formula & space group & method & static ε$_r$ \\
\hline
Tb$_2$Y$_4$Pt$_6$O$_{21}$ (terbium yttrium platinum oxide) & Fd$\bar{3}$m & ML-r²SCAN & 14.4 \\
CsNa$_2$AlO$_3$ (cesium sodium aluminum oxide) & C2/m & ML-r²SCAN & 8.6 \\
LiMgGeSi2Sb5 & P21 & ML-r²SCAN & 14.2 \\
ordered Mg$_{0.5}$Hg$_{0.5}$SiP$_2$ & I$\bar{4}$ & ML-r²SCAN & 12.7 \\
Mg$_8$Zn$_3$P$_3$O$_{12}$F$_{13}$ & P6$_3$/m & ML-r²SCAN & 6.7 \\
Ac$_2$O$_2$Te & I4/mmm & ML-r²SCAN & 20.3 \\
K$_2$Rb$_4$SmYF$_{12}$ & P$\bar{1}$ & ML-r²SCAN & 7.2 \\
Sr4Ca2V2O11 & P3m1 & ML-r²SCAN+U & 13.5 \\
Mg$_2$Zn$_{15}$Te$_{16}$MoS$_4$ & R$\bar{3}$ & ML-r²SCANh & 11.4 \\
orthorhombic lanthanum hydroxycarbonate & P2$_1$2$_1$2$_1$ & ML-r²SCAN & 10.9 \\
Cd$_8$Be$_8$O$_{15}$S & C2 & ML-r²SCANh & 10.1 \\
LiCa$_3$CoO$_6$ (lithium calcium cobalt oxide) & R$\bar{3}$c & ML-r²SCAN and HSE06 & 16.0 \\